Surrogate-model predictions

Calculations on cubic Co2MnSn(100) on a cubic C(111) substrate with ML-estimated r2SCAN+rVV10 (remark: this method failed a lab check: work of separation) yield an ideal work of separation of 5.09 J m⁻².
Calculations on orthorhombic ScGe(001) on a monoclinic YNbO4(010) substrate with ML-estimated r2SCAN+rVV10 (remark: this method failed a lab check: work of separation) yield an ideal work of separation of 1.3 J m⁻².